This document contains no calculations or measurements, only machine-learned estimates of what each named method would give. Some random noise has been added.

Going by surrogate r²SCAN, the relaxed work of separation (impurity left on the energetically preferred surface) for an overlayer of platinum(111) on magnesium oxide (110) with B at an areal density of 5.7 nm^-2 at the buried interface (remark: not checked against measurements) should be 2.9 J/m².
Modelling a layer of beryllium(0001) on a substrate of B-terminated tantalum diboride (0001) with an amount of H equivalent to 0.08 ML sandwiched between them (remark: not checked against measurements) with surrogate r²SCAN, one finds that the relaxed separation energy per unit area is 1.9 J/m².
The relaxed work of separation (impurity left on the energetically preferred surface) that surrogate r2SCAN+rVV10 assigns to CuZn(110) on gallium nitride (10-10) with B at a dose of 6.1e14 cm^-2 where the two meet (remark: this method failed its lab check) is 2.5 J/m².
Modelling the nickel monoaluminide (110)/dinickel boride (112) boundary decorated with an amount of F equivalent to 0.30 ML (remark: this method has passed no lab check, and failed one on pairs that react) with surrogate r2SCAN+rVV10, one finds that the relaxed separation work (lower of the values for leaving the impurity on the film or on the substrate) is about 1.8 J/m².
In the case of silver(111)/molybdenum disilicide (001) with 9.8e14 P atoms per square centimetre between film and substrate (remark: this method has passed no lab check, and failed one on pairs that react), the work of adhesion (energy per area to part the interface into relaxed surfaces, leaving the impurity where the energy is lower) from surrogate r2SCAN+rVV10 is 1.1 J/m².
The predicted relaxed interfacial work of separation for the titanium aluminide (101)/polar orthorhombic hafnia-type hafnium oxide (210) boundary decorated with an amount of O equivalent to 2/3 ML (remark: this method failed a lab check: a work of adhesion's change between two substrates), using surrogate r2SCAN+rVV10, is about 1.1 J/m².
At the surrogate r2SCAN+rVV10 level, the film-substrate work of separation (including relaxation, with the impurity remaining on the surface where it is more stable) for the Al3Sc(111)/WSi-terminated pentatungsten trisilicide (110) junction incorporating 0.85 ML of F (remark: this method has passed no lab check, and failed one on pairs that react) is 0.9 J/m².
For lanthanum(111) on hafnium carbide (001) with 9.3 atoms of H per square nanometre between them (remark: not checked against measurements), the relaxed separation energy per unit area at the surrogate r²SCAN level of theory is 2.1 J/m².
For the bismuth(0001)/Al-terminated Nb2AlC(0001) junction incorporating 2.4e14 Cl atoms per square centimetre (remark: not checked against measurements), the surrogate r²SCAN relaxed work of separation is 0.2 J/m².
With the surrogate r²SCAN functional, the interfacial work of separation for the titanium aluminide (101)/polar orthorhombic hafnia-type hafnium oxide (210) boundary decorated with Mn at 11.4 atoms per nm² (remark: not checked against measurements) works out to about 1.8 J/m².
